# Neural-network predictions for real and hypothetical materials (not simulated directly)

ML-DFT-r2SCAN predicts that CrZnP (R-3, No. 148) has a worst-axis resistivity scaling figure of merit ρ0 × λ of 109 ×10⁻¹⁶ Ω m². ML-DFT-r2SCAN gives CaNb2Ga2 (I4/mmm, No. 139) a worst-axis resistivity scaling figure of merit ρ0 × λ of 29.5 ×10⁻¹⁶ Ω m². ML-DFT-r2SCAN predicts that Nb6V3Co8Si8Ni2 (P-42m, No. 111) has a worst-axis resistivity scaling figure of merit ρ0 × λ of 51 ×10⁻¹⁶ Ω m². ML-DFT-r2SCAN gives YPtAl2 (Cmcm, No. 63) a worst-axis resistivity scaling figure of merit ρ0 × λ of 27.9 ×10⁻¹⁶ Ω m². ML-DFT-r2SCAN predicts that Ba2SrCu3Sb6Pd6 (C2/m) has a worst-axis resistivity scaling figure of merit ρ0 × λ of 47.5 ×10⁻¹⁶ Ω m². ML-DFT-r2SCAN gives CoAlSn (C2/m, No. 12) a worst-axis resistivity scaling figure of merit ρ0 × λ of 35.3 ×10⁻¹⁶ Ω m². ML-DFT-r2SCAN gives Hf2Pt3Al (P6_3/mmc, No. 194) a worst-axis resistivity scaling figure of merit ρ0 × λ of 25.6 ×10⁻¹⁶ Ω m². ML-DFT-r2SCAN gives Cu6ZnAl (Aea2, No. 41) a worst-axis resistivity scaling figure of merit ρ0 × λ of 9.5 ×10⁻¹⁶ Ω m². ML-DFT-r2SCAN predicts that Y6Mg9Ga6As4Rh9 (P-62m, No. 189) has a worst-axis resistivity scaling figure of merit ρ0 × λ of 56 ×10⁻¹⁶ Ω m². ML-DFT-r2SCAN gives Nd2NiRu (Amm2) a worst-axis resistivity scaling figure of merit ρ0 × λ of 38.9 ×10⁻¹⁶ Ω m². ML-DFT-r2SCAN gives Ca2Au2Sn (Immm, No. 71) a worst-axis resistivity scaling figure of merit ρ0 × λ of 42.8 ×10⁻¹⁶ Ω m². ML-DFT-r2SCAN gives MnRh4Ge6 (I-42m) a worst-axis resistivity scaling figure of merit ρ0 × λ of 56 ×10⁻¹⁶ Ω m². ML-DFT-r2SCAN gives BaPdCuLa2 (I-4m2, No. 119) a worst-axis resistivity scaling figure of merit ρ0 × λ of 27.1 ×10⁻¹⁶ Ω m². ML-DFT-r2SCAN gives SbCa6Mg2 (C2/m) a worst-axis resistivity scaling figure of merit ρ0 × λ of 36.6 ×10⁻¹⁶ Ω m². ML-DFT-r2SCAN gives Ca5LaSn6 (Cmmm, No. 65) a worst-axis resistivity scaling figure of merit ρ0 × λ of 32.4 ×10⁻¹⁶ Ω m². ML-DFT-r2SCAN gives LaNiAg (P2_1/c, No. 14) a worst-axis resistivity scaling figure of merit ρ0 × λ of 30.2 ×10⁻¹⁶ Ω m². ML-DFT-r2SCAN predicts that Ta2GeAs (P4/mmm, No. 123) has a worst-axis resistivity scaling figure of merit ρ0 × λ of 12.5 ×10⁻¹⁶ Ω m². ML-DFT-r2SCAN gives CaIn15Sn4 (P4/mmm) a worst-axis resistivity scaling figure of merit ρ0 × λ of 15.0 ×10⁻¹⁶ Ω m². ML-DFT-r2SCAN gives Ta3CoB5 (R32, No. 155) a worst-axis resistivity scaling figure of merit ρ0 × λ of 23.0 ×10⁻¹⁶ Ω m². ML-DFT-r2SCAN gives Pd2Pt2Ga (C2/m, No. 12) a worst-axis resistivity scaling figure of merit ρ0 × λ of 13.7 ×10⁻¹⁶ Ω m². ML-DFT-r2SCAN predicts that CaFe2Si2 (I4/mmm) has a worst-axis resistivity scaling figure of merit ρ0 × λ of 43.4 ×10⁻¹⁶ Ω m². ML-DFT-r2SCAN predicts that Sr2Cu4AlAs3 (P-4m2, No. 115) has a worst-axis resistivity scaling figure of merit ρ0 × λ of 47.9 ×10⁻¹⁶ Ω m². ML-DFT-r2SCAN gives B10Ga6N (P-31m) a worst-axis resistivity scaling figure of merit ρ0 × λ of 67 ×10⁻¹⁶ Ω m². ML-DFT-r2SCAN predicts that La6Ni6Sn2B3Te3Au3 (P4/mmm, No. 123) has a worst-axis resistivity scaling figure of merit ρ0 × λ of 82 ×10⁻¹⁶ Ω m². ML-DFT-r2SCAN gives Ca15Sn6Bi5Mo4 (P4/mmm, No. 123) a worst-axis resistivity scaling figure of merit ρ0 × λ of 268 ×10⁻¹⁶ Ω m². ML-DFT-r2SCAN gives Zr2PdPt3 (Fmm2, No. 42) a worst-axis resistivity scaling figure of merit ρ0 × λ of 26.1 ×10⁻¹⁶ Ω m². ML-r2SCAN+rVV10 predicts that La4F2As5 (P-3m1, No. 164) has a worst-axis resistivity scaling figure of merit ρ0 × λ of 295 ×10⁻¹⁶ Ω m². ML-DFT-r2SCAN predicts that Zn2In2Sb (P4/mbm) has a worst-axis resistivity scaling figure of merit ρ0 × λ of 11.8 ×10⁻¹⁶ Ω m². ML-DFT-r2SCAN predicts that Ba3ThZn4 (P4/mmm, No. 123) has a worst-axis resistivity scaling figure of merit ρ0 × λ of 47.5 ×10⁻¹⁶ Ω m². ML-DFT-r2SCAN gives La4AuS2 (Cmcm, No. 63) a worst-axis resistivity scaling figure of merit ρ0 × λ of 53 ×10⁻¹⁶ Ω m². ML-DFT-r2SCAN gives Sr2F7Zn12 (P-6) a worst-axis resistivity scaling figure of merit ρ0 × λ of 192 ×10⁻¹⁶ Ω m². ML-DFT-r2SCAN predicts that Y2CuAgZn2 (P3m1) has a worst-axis resistivity scaling figure of merit ρ0 × λ of 18.5 ×10⁻¹⁶ Ω m².